Neural-network predictions for possibly hypothetical materials (not calculations):

We ran an ML model of a dielectric-dependent hybrid + SOC on KSbO3/La0.5Y0.5Ga0.5Sc0.5O3 on SrTiO3(001) (remark: this method failed a lab check) and found that its valence band offset (KSbO3 relative to La0.5Y0.5Ga0.5Sc0.5O3) is -0.4 eV. We ran an ML model of a dielectric-dependent hybrid + SOC on β-Al0.5In0.25Ga1.25O3/β-Al1.25In0.5Ga0.25O3 (substrate: β-Al0.5In0.25Ga1.25O3(010)) (remark: this method failed a lab check) and found that its valence band offset (β-Al0.5In0.25Ga1.25O3 relative to β-Al1.25In0.5Ga0.25O3) is 0.2 eV. When β-Al0.5Ga1.5O3/β-Al1.25Ga0.75O3 (substrate: β-Al0.25Ga1.75O3(010)) is calculated with an ML model of a dielectric-dependent hybrid + SOC (remark: this method failed a lab check), the valence band offset (β-Al0.5Ga1.5O3 relative to β-Al1.25Ga0.75O3) is 0.1 eV. When β-AlGaO3/β-Ga2O3 (substrate: β-Al0.5Ga1.5O3(001)) is calculated with an ML model of a dielectric-dependent hybrid + SOC (remark: this method failed a lab check), the valence band offset (β-AlGaO3 relative to β-Ga2O3) is -0.1 eV.